{"compound": "ZnSnAsP", "space_group": "R3m", "method": "ML-r2SCAN shifted to the HSE06 gap", "refractive index at 589 nm": 3.85}
{"compound": "C26H36NdN2O14", "space_group": "P-1", "method": "ML-r2SCAN+rVV10 shifted to the HSE06 gap", "refractive index at 589 nm": 1.73}